Estimates for ideal, clean interfaces

α-W(111) covered by tetragonal Pt2Si(101)
functional: ML-estimated r²SCAN+rVV10
ideal work of separation: 3.9 J/m²

hexagonal La(0001) covered by cubic PrB6(111)
functional: ML-estimated r²SCAN+rVV10
ideal work of separation: 2.2 J/m²

CuAu(101) deposited on B-terminated Mo2B(001)
functional: ML-estimated r²SCAN+rVV10
remark: this method has passed no lab check, and failed one on pairs that react
ideal work of separation: 3.2 J/m²

Nowotny–Juza LiZnN(110) covered by calcium ferrite-type SrIn2O4(001)
functional: ML-estimated r²SCAN+rVV10
ideal work of separation: 1.6 J/m²